Approximate values from a learned model (not first-principles results)

With ML-DFT (r2SCAN), we obtain for Be1 Ir1 Nb1 Ru1 (Pmmm, #47) a states at Fermi level of 0.14 per eV per atom.
With ML-r²SCAN+rVV10 with HSE06 band edges, we obtain for a trigonal Pr2O2Se(0001)/orthorhombic BaNb2O6(010) junction (remark: 4f levels left out) a conduction offset (film less substrate) of 1.2 eV.
With ML-r²SCANh, we obtain for Ni2 O6 Pd1 Pt1 (I-4, #82) a largest atomic moment of 1.6 μB.
With ML-r²SCAN+rVV10, we obtain for As3 La2 Sc1 (P3m1, #156) a daylight through a 10 nm film of 39 %.
With ML-DFT (r2SCAN), we obtain for B4 Fe1 Ni2 Ru1 (R-3m, #166) a density of 7.7 g/cm³.
Calculations on LaHf7PbBrO16 (Fdd2) with ML-rev-vdW-DF2 yield a volume of 13 Å³/atom.
Calculations on Hf1 O7 Pb2 (P1, #1) with ML-DFT (r2SCAN) yield a bulk over shear modulus of 2.3.
With ML-DD-RSH-CAM, we obtain for Cl substituting for O (ClO) in B1 In1 O4 Sr1 (R3m, #160) (remark: further charges may be stable) a transition level below conduction band (0/-1) of 0.9 eV.
With ML-DFT (r2SCAN), we obtain for Na4CdU3N8 (R-3m) (at 300 K) a heat capacity weighted anharmonic linewidth percent of frequency of 3.2.
With ML-r²SCAN+SOC, we obtain for C10H9Mo2As3O8 (P-1, #2) a conduction spin splitting of 0 meV.
Calculations on Sr3TaZn3Fe2 (R-3m) with ML-DFT (r2SCAN) yield a spin polarisation of current of 15 %.
With ML-hybrid DFT (HSE06), we obtain for potassium peroxide (KO) (P21/c, #14) a reflectance below the gap of 0.048.